compound; symmetry; case; theory; remark; result
KNdS2; R-3m; (10-14) surface; ML-r2SCAN+rVV10; 4f levels left out; IP 4.99 eV
BaCs2SiO4; P2_1/c; (110)-oriented surface; ML-r²SCAN; -; O adsorption energy (r2SCAN) 1.93 eV
amorphous S0.62Ga0.29Si0.09; -; -; an ML model of a learned potential; -; mass density (ρ) 2.84 g/cm^3
MgV2O6(001) (C2/m) contacted by Ni3P(100) (I-4); -; -; ML-r2SCAN+rVV10 with HSE06 band edges; this method failed a lab check; n-SBH 0.73 eV